Machine-learning estimates, not calculations

With estimated r2SCAN+rVV10, we obtain for orthorhombic Ge2ON2(010) with a hexagonal Ta3AlC2(0001) overlayer (remark: this method failed a lab check: work of separation) a work of separation (WoS) of 4.33 J m⁻².
Calculations on I4/m Ti5Te4(100) on Fm-3m Cs2TeBr6(111) with estimated r2SCAN+rVV10 (remark: this method failed a lab check: work of separation) yield a work of separation (WoS) of 0.33 J m⁻².
With estimated r2SCAN+rVV10, we obtain for cubic ZrRu(100) with a hexagonal Nb3S4(11-20) overlayer a work of separation (WoS) of 2.47 J m⁻².
With estimated r2SCAN+rVV10, we obtain for trigonal SiO2(10-10) with a foordite SnNb2O6(100) overlayer a work of separation (WoS) of 2.03 J m⁻².